Crystal  Symmetry  Case  Method  Remark  Result
RbK3Zn2Sn2  Pm  -  ML-r2SCAN  -  hole effective mass m<sub>h</sub>* 1.31 m₀
junction between Zn<sub>0.4375</sub>Cd<sub>0.5625</sub>Se<sub>0.625</sub>Te<sub>0.375</sub> and Hg<sub>0.5625</sub>Zn<sub>0.25</sub>Mg<sub>0.1875</sub>S grown on InP(001)  -  -  ML-HSE06+SOC  this method failed a lab check  electron barrier from Zn<sub>0.4375</sub>Cd<sub>0.5625</sub>Se<sub>0.625</sub>Te<sub>0.375</sub> into Hg<sub>0.5625</sub>Zn<sub>0.25</sub>Mg<sub>0.1875</sub>S -0.65 eV
a-Hf-Sc-O-N (cation ratio Hf:Sc = 53:47, N/(N+O) = 0.5)  -  -  ML-r2SCAN with HSE06's shift  a learned potential made the glass; this method failed a lab check  estimated Tauc bandgap E<sub>g</sub> 3.23 eV
orthorhombic Sc<sub>2</sub>MnBaS<sub>5</sub>  Pnnm, No. 58  Sc vacancy diffusion, ion charge: 1, path: the easiest  ML-HSE06 on a learned potential's paths  -  migration energy 1.48 eV
monoclinic C<sub>16</sub>H<sub>14</sub>CaBr<sub>2</sub>S<sub>4</sub>  C2/c, No. 15  (110) face, from the bulk band edges  ML-r2SCAN+rVV10  -  ionization potential 5.43 eV
monoclinic In<sub>2</sub>Ca<sub>3</sub>N<sub>4</sub>  C2/c, No. 15  (100) face, from the bulk band edges  ML-r2SCAN  -  ionization potential 2.98 eV
LiBiSe2  Fd-3m  -  ML-HSE06  -  estimated E<sub>g</sub> 2.04 eV
orthorhombic NdCaCsTe<sub>3</sub>  Pmmn, No. 59  Nd vacancy diffusion, ion charge: 2, path: the easiest  ML-r2SCAN on a learned potential's paths  -  migration energy 1.64 eV
cubic Cr<sub>3</sub>Mo<sub>3</sub>C  Fd-3m, No. 227  -  ML-r2SCAN  -  G 120 GPa
ZnPd4  R-3m  -  ML-r2SCAN  -  intrinsic resistivity at 300 K 11.3 uOhm cm
monoclinic LaAsS<sub>3</sub>  P2<sub>1</sub>/c, No. 14  -  ML-r2SCAN+rVV10  without LO-TO splitting  highest phonon wavenumber at q = 0 (without LO–TO splitting) 390 cm⁻¹
TlErS<sub>2</sub>(0001) [R-3m] with a SrMg<sub>2</sub>N<sub>2</sub>(0001) [P-3m1] overlayer  -  -  ML-r2SCAN+rVV10 with HSE06 band edges  4f levels left out  hole barrier from SrMg<sub>2</sub>N<sub>2</sub> into TlErS<sub>2</sub> 0.13 eV
amorphous Zr62N24Ti14  -  -  ML-r2SCAN  a learned potential made the glass  density (d) 6.20 g/cm3
Sn4WSiO9  I-4  -  ML-r2SCAN  -  CBM effective mass 1.97 m₀
Ca4Se3S  R-3m  -  ML-r2SCAN+rVV10  -  average lattice thermal conductivity κ<sub>L</sub> at 300 K without isotope scattering (Boltzmann transport equation, r2SCAN) 10.9 W/mK
junction between SrZr<sub>0.25</sub>Sn<sub>0.75</sub>O<sub>3</sub> and SrZrO<sub>3</sub> grown on NaTaO<sub>3</sub>(001)  -  -  an ML model of a dielectric-dependent hybrid+SOC  this method failed a lab check  electron barrier from SrZr<sub>0.25</sub>Sn<sub>0.75</sub>O<sub>3</sub> into SrZrO<sub>3</sub> 0.31 eV